Machine-learning estimates, not calculations

Within ML-HSE06, the Ga_Si substitutional defect with the Ag_C substitutional defect as its nearest neighbour in 4H-SiC [P63mc] (remark: shallow levels aren't counted) is found to have a +1/0 thermodynamic level (from VBM) of 0.93 eV.

The Sn_Al-Ta_Al complex in theta-Al2O3 was studied in surrogate HSE06 (remark: shallow levels aren't counted), where its -1/-2 level relative to the VBM equals 6.55 eV.

A complex of an extra, interstitial carbon atom and a fluorine interstitial in β-Ga2O3 was studied in surrogate HSE06 (remark: shallow levels aren't counted), where its (0/-1) level measured from the valence band maximum equals 3.71 eV.

A nearest-neighbor pair of an extra, interstitial K atom and a Nb atom occupying a Hf site in monoclinic HfO2 [P21/c] was studied in ML-predicted HSE06 (remark: shallow levels aren't counted), where its +2/+1 thermodynamic level (from VBM) equals 3.5 eV.

Within estimated HSE06, the Li interstitial in the first coordination shell of the K_i defect in zinc-blende GaAs (remark: shallow levels aren't counted) is found to have a E(+2/0) − E_VBM of 1.26 eV.

Within estimated HSE06, tungsten at a lanthanum site beside substitutional silicon on the oxygen sublattice in rhombohedral LaAlO3 (remark: shallow levels aren't counted) is found to have a -1/-2 thermodynamic level (from VBM) of 4.36 eV.

A complex of a vacancy left by a missing Cd atom and a single F interstitial at nearest-neighbour separation in zinc-blende CdTe was studied in ML-HSE06 (remark: shallow levels aren't counted), where its location of ε(-1/-2) above the valence band edge equals 1.13 eV.

Within surrogate HSE06, the B_Mg-Y_Mg complex in periclase (MgO) (remark: shallow levels aren't counted) is found to have a ε(+1/0) referenced to the valence band edge of 5.48 eV.

Within estimated HSE06, the Sn_C-Na_i complex in C [Fd-3m] (remark: shallow levels aren't counted) is found to have a +1/-1 charge-state transition energy above the VBM of 5.09 eV.

Cu on Zr's site next to Fe on Zr's site in HfZrO4 [Pc] (an ordered alloy) was studied in ML-HSE06 (remark: shallow levels aren't counted), where its -1/-2 ionization level above the VBM equals 1.33 eV.

Within surrogate HSE06, P at an O site paired with a vacant O site in litharge-type SnO (remark: shallow levels aren't counted) is found to have a ε(+1/-1) above the valence band maximum of 0.52 eV.

P substituting for Ti paired with a F_i interstitial in rutile TiO2 [P42/mnm] was studied in surrogate HSE06 (remark: shallow levels aren't counted), where its transition level for +2/+1 relative to the VBM equals 0.43 eV.

A single P vacancy immediately neighbouring As at a site normally held by P in ZB InP was studied in ML-estimated HSE06 (remark: shallow levels aren't counted), where its position of the +3/+1 level above the VBM equals 0.21 eV.

Within ML-HSE06, a nearest-neighbor pair of a Na_i interstitial and a K_i interstitial in silicon (remark: shallow levels aren't counted) is found to have a position of the +2/+1 level above the VBM of 1.12 eV.

Within surrogate HSE06, the Ba_W-Ti_W complex in bulk 2H-WS2 (remark: shallow levels aren't counted) is found to have a ε(-1/-2) above the valence band maximum of 0.85 eV.

The Cd_Ge-S_O complex in α-quartz GeO2 [P3121] was studied in ML-HSE06 (remark: shallow levels aren't counted), where its 0/-1 thermodynamic level (from VBM) equals 3.08 eV.

Within ML-HSE06, Mg on In's site next to interstitial Cr in bixbyite In2O3 (remark: shallow levels aren't counted) is found to have a ε(+2/+1) referenced to the valence band edge of 1.84 eV.

A F_O substitution next to a strontium atom occupying a lanthanum site in hexagonal La2O3 [P-3m1] was studied in ML-HSE06 (remark: shallow levels aren't counted), where its transition level above valence band (+1/0) equals 0.45 eV.

Within estimated HSE06, the 1NN complex of the Si vacancy with an interstitial Li atom in ZrSiO4 [I41/amd] (remark: shallow levels aren't counted) is found to have a (+1/0) level measured from the valence band maximum of 1.61 eV.

One Ti atom in place of a host Si atom and a single F atom replacing O side by side in orthorhombic Si2N2O was studied in ML-estimated HSE06 (remark: shallow levels aren't counted), where its (+1/0) level measured from the valence band maximum equals 3.18 eV.

The Si_Y-Fe_i pair in cubic Y2O3 [Ia-3] was studied in ML-estimated HSE06 (remark: shallow levels aren't counted), where its thermodynamic -1/-3 level above the valence band equals 5.42 eV.

Within surrogate HSE06, In at a site normally held by B in the first coordination shell of Si at a site normally held by As in zinc-blende BAs (remark: shallow levels aren't counted) is found to have a position of the 0/-1 level above the VBM of 0.23 eV.

Interstitial Cr paired with a N interstitial in rutile SnO2 was studied in estimated HSE06 (remark: shallow levels aren't counted), where its +3/+2 level relative to the VBM equals 0.77 eV.

A complex of a Be_i interstitial and a gallium atom at an interstitial site in wurtzite GaN was studied in estimated HSE06 (remark: shallow levels aren't counted), where its E(+3/+2) − E_VBM equals 2.51 eV.

Within ML-HSE06, a Co_i interstitial beside Si on the Al site in wurtzite AlN (remark: shallow levels aren't counted) is found to have an energy of the +1/0 transition above the valence band top of 4.38 eV.

Hf on Be's site next to Li on Be's site in wurtzite BeO [P63mc] was studied in ML-estimated HSE06 (remark: shallow levels aren't counted), where its 0/-1 thermodynamic level (from VBM) equals 7.22 eV.

A nearest-neighbor pair of a Cr atom at an interstitial site and Al at a Ge site in diamond-cubic Ge [Fd-3m] was studied in ML-estimated HSE06 (remark: shallow levels aren't counted), where its transition level above valence band (+1/0) equals 0.41 eV.

A N atom occupying an O site paired with a N atom at an interstitial site in quartz (SiO2) [P3221] was studied in ML-predicted HSE06 (remark: shallow levels aren't counted), where its +2/+1 ionization level above the VBM equals 0.7 eV.

Ga on Zr's site next to W on Zr's site in monoclinic ZrO2 [P21/c] was studied in estimated HSE06 (remark: shallow levels aren't counted), where its transition level above valence band (-1/-2) equals 4.96 eV.